Rough figures, taken from calculations and perturbed at random.

Applied to the indium-silicon pair (InGa–SiGa) in β-gallium oxide, approximate HSE06 gives the binding energy (positive if they attract) (between neutral defects) as about 0.5 eV.
For the segregation energy (from the interior of Ge) of C in place of Ge or Si at the interface of Ge on Si(111) (0.65×10¹⁴ per cm²), approximate r2SCAN yields about -0.22 eV.
Our approximate HSE06 estimate of the segregation energy (from the interior of Si) for substitutional Al on Ge or Si sites at the Si0.75Ge0.25/Si(001) interface (sheet concentration of 1.69×10¹⁴ atoms/cm²) (remark: the alloy is an ordered stand-in) is about -0.19 eV.
For a system consisting of a Zn0.5625Cd0.4375Se0.375Te0.625/InAs heterostructure grown on InAs(110), the approximate HSE06+SOC hole barrier from the first layer into the second is -0.18 eV.
Property: shift of the electron barrier; system: As for Si in plane 3 (site 2, with 2 Ge and 2 Si as neighbours) at a contact of amorphous Ti0.50(Si,Ge)0.50 on Si0.5Ge0.5, sample 12; approximate r2SCAN (Ansatz, on VASP's structure) value: -0.77 eV.
Going by approximate r2SCAN, the lowest energy found relative to the nearest pair (charge +2, 4.48 Å apart) for the fluorine-fluorine pair (FO–FO) in bixbyite scandium oxide should be -0.3 eV.
Going by approximate r2SCAN, the lowest energy found relative to the nearest pair (charge 0, 4.52 Å apart) for the fluorine-lutetium pair (FO–LuHf) in monoclinic hafnium oxide should be 0.3 eV.
Estimated activation energy of diffusion for ruthenium-vacancy-assisted migration of ruthenium-site gallium in hcp ruthenium (P6_3/mmc, no. 194) (approximate r2SCAN): about 4.26 eV.
Note on the magnesium-nitrogen pair (MgTi–NO) in anatase titanium dioxide (remark: Mg_Ti–N_O(+5) has rearranged away from the named sites; Mg_Ti–N_O(+5) may not be converged): transition level above valence band (+5/+2) with approximate r2SCAN is about 1.84 eV.
Next is P4/mbm Hf3Si2(100) on C2/c ZnSiO3(110) (remark: this method failed a lab check: work of separation), where approximate r2SCAN+rVV10 puts the work of separation at about 2.4 J/m².
The approximate HSE06+SOC hole barrier from the first layer into the second for a Cd0.0625Zn0.9375O/Mg0.3125Zn0.6875O heterostructure grown on GaN(0001) (remark: this method failed a lab check: barrier for holes) is 0.43 eV.
Within approximate r2SCAN, the transition level above valence band (0/-1) for the fluorine-vacancy pair (FC–VC) in 4H-silicon carbide comes to about 2.1 eV.
This section concerns the hydrogen-hydrogen pair (H_i–H_i) in wurtzite beryllium oxide (P6_3mc, no. 186), whose binding energy (positive if they attract) (H_i(+1) + H_i(+1) → H_i–H_i(+2)) in approximate HSE06 is about -0.35 eV.
